## Ba0.5Ca0.5Hf0.25Sn0.75O3–BiScO3 heterointerface on BaTiO3(001)
an ML model of a dielectric-dependent hybrid + spin-orbit coupling results
remark: this method failed a lab check
CBO (BiScO3 relative to Ba0.5Ca0.5Hf0.25Sn0.75O3): -0.10 eV

## body-centered cubic Li(100) deposited on hexagonal Mg(0001)
ML-r2SCAN+rVV10 results
remark: this method failed a lab check
work of interfacial separation: 1.06 J m⁻²

## Ca4Ru2O7 (P21/c)
ML-r2SCAN+U results
modulus of elasticity in shear: 56 GPa

## glassy hafnium phosphorus oxynitride (P/(Hf+P) = 0.15, N/(N+O) = 0.5)
ML-r2SCAN+rVV10 results
remark: a learned potential made the glass
formation energy per atom: -2.55 eV atom⁻¹

## single-layer WS2/ZrTe2 interface
ML-r2SCAN+rVV10 results
work of separation without relaxation: 0.27 J m⁻²

## cubic YH2(111) deposited on rhombohedral As(0001)
ML-r2SCAN+rVV10 results
remark: this method failed a lab check
work of interfacial separation: 1.03 J m⁻²

## BaP10 (Cmc21), Se on P's site, in the growth that favours it most
ML-r2SCAN with HSE06 band edges results
remark: further charges may be stable
midgap formation energy: 0.98 eV

## Ba solute in W at 650 K
ML-DFT-r2SCAN results
free energy of grain boundary segregation: -3.08 eV

## Pt(001) on a BaO(001) (rock salt type) substrate
ML-r2SCAN+rVV10 results
remark: this method failed a lab check
work of separation (WoS): 1.45 J m⁻²

## Na2Zn3P3 (sodium zinc phosphide) (Immm)
ML-DFT-r2SCAN results
modulus of elasticity in shear: 28.0 GPa

## WAl2Ti2Sr4O14 (P-3m1)
ML-DFT-r2SCAN results
electronic part of the relative permittivity (εel): 4.73

## Ga2In4Sr2Ba4O15 (C2/m), vacant O site (Va_O)
ML-DFT-HSE06 results
remark: further charges may be stable
acceptor level (0/1-) above Ev: 3.02 eV

## intermetallic ZrPd4Au4 (I4/mmm)
ML-DFT-r2SCAN results
plasma frequency: 4.54 eV

## Fm-3m NiSi2(111) on Fm-3m BaF2(111)
ML-r2SCAN+rVV10 results
remark: this method failed a lab check
work of interfacial separation: 0.65 J m⁻²

## double perovskite UCaSr2O6
ML-DFT-r2SCAN results
low-frequency dielectric constant: 14.2

## H solute in Ag at 550 K
ML-DFT-r2SCAN results
free energy of grain boundary segregation: 0.00 eV

## Sc6Ga3Cu4Ir3 (C2/m)
ML-DFT-r2SCAN results
plasma frequency: 2.99 eV

## glassy ZnSnInOx (Zn:Sn:In = 79:13:8)
ML-r2SCAN+rVV10 results
remark: a learned potential made the glass
Young modulus: 101 GPa

## intermetallic Zr3Ta2In6 (R-3m)
ML-DFT-r2SCAN results
modulus of elasticity in shear: 56 GPa

## LaRhS (lanthanum rhodium sulfide) (P-6m2)
ML-DFT-HSE06 results
predicted bandgap energy: 0.00 eV

## PaCr2B6 (protactinium chromium boride) (Immm)
ML-DFT-r2SCAN results
predicted bandgap energy: 0.00 eV

## ZnMgTeSe (P3m1), Li-for-Zn substitution (Li_Zn)
an ML model of the study of a defect (r2SCAN+rVV10, against HSE06's band edges) results
remark: further charges may be stable
energy of formation of the defect with the Fermi energy at the gap centre, in the growth limit that favours it: -0.05 eV

## crystalline Lu3V on amorphous HfO2
ML-DFT-r2SCAN results
remark: a learned potential made the glass
ideal work of separation with unrelaxed surfaces: 4.42 J m⁻²

## ScAu contact on 3C-SiC(110)
ML-DFT-r2SCAN results
interface energy per unit area: 1.65 J m⁻²

## InSb covered by amorphous Nd0.7Al0.3O1.5
ML-r2SCAN with hybrid band edges results
remark: a learned potential made the glass; this method failed a lab check; 4f levels left out
electron barrier height: 3.19 eV

## Ca2Li2SrNaO6 (C2/m)
ML-r2SCAN+U results
conduction-band effective mass: 4.0 m_0

## Ba9Gd2Si6PbSe10 (C2)
ML-DFT-r2SCAN results
modulus of elasticity in shear: 21.3 GPa

## NiTeO4 (C2/c)
ML-r2SCAN+U results
effective hole mass: 5.8 m_0

## melt-quenched amorphous W0.56Ni0.44
ML-DFT-r2SCAN results
remark: a learned potential made the glass
formation energy per atom: 0.24 eV atom⁻¹

## Ti2Ga contact on ZnS(110)
ML-DFT-r2SCAN results
interface energy per unit area: 0.10 J m⁻²

## CuZr6N4 (copper zirconium nitride) (Cmcm), neutral vacant N site (Va_N), N-rich
ML-DFT-r2SCAN results
E_f: 3.71 eV

## Na3POS3 (Cmc2_1), vacant O site (Va_O)
ML-DD-RSH-CAM results
remark: further charges may be stable
donor level (1+/0) above Ev: 1.74 eV